1. Rb3ScIn2Te9 (space group P21/c), N-on-Te substitution, in the growth that favours it most: ML-r2SCAN+rVV10 with HSE06 band edges (remark: further charges may be stable) E_form (EF at midgap) 2.94 eV
2. AgHgInS3 (space group Cm), neutral missing Ag atom, Ag-rich: ML-r2SCAN+rVV10 formation enthalpy 0.78 eV
3. amorphous Ge–Te–Se–S (32 at.% Ge, 31 at.% Te, 4 at.% Se and 33 at.% S): ML-DFT (r2SCAN) (remark: a learned potential made the glass) static dielectric constant 13.1
4. Li (110)/LiH (100): ML-r2SCAN+rVV10 (remark: this method failed a lab check) separation work 0.49 J m-2
5. AgBiS2 (space group R-3m), (10-14) surface: ML-DFT (r2SCAN) surface energy σ 0.30 J m-2
6. β-BiIn0.5Lu0.5O3/β-AlIn0.25Ga0.75O3 interface on a (010) β-Al0.5In0.5GaO3 substrate: an ML model of a dielectric-dependent hybrid+SOC (remark: this method failed a lab check) valence band offset (β-BiIn0.5Lu0.5O3 relative to β-AlIn0.25Ga0.75O3) 1.00 eV
7. β-In0.25Ga1.75O3/β-Al1.5Ga0.5O3 interface on a (001) β-Al0.5In0.25Ga1.25O3 substrate: an ML model of a dielectric-dependent hybrid+SOC (remark: this method failed a lab check) valence band offset (β-In0.25Ga1.75O3 relative to β-Al1.5Ga0.5O3) 0.28 eV
8. amorphous SiO2/HfO2 with an oxide layer of Al, at 10.9×10¹⁴ cations/cm²: ML-DFT (r2SCAN) (remark: a learned potential made the glass; this method failed a lab check; the HfO2 is largely crystalline) Vt shift 0.200 V
9. Zn2SiO4-II, H interstitial: an ML model of the study of a defect (r2SCAN, against HSE06's band edges) (remark: further charges may be stable) defect formation energy (DFE) with EF at the center of the band gap, under defect-favoring growth conditions 0.50 eV
10. amorphous Ge–As–Te–Se (37 at.% Ge, 17 at.% As, 29 at.% Te and 17 at.% Se): ML-r2SCAN with HSE06's shift (remark: a learned potential made the glass; this method failed a lab check) estimated Tauc optical gap 0.62 eV
11. amorphous As42Ta35La23 oxide: ML-DFT (r2SCAN) (remark: a learned potential made the glass) estimated Eg including tail states 3.73 eV
12. CsAlMo2O8 (space group P-3m1): ML-DFT (r2SCAN) average electron effective mass 6.0 m₀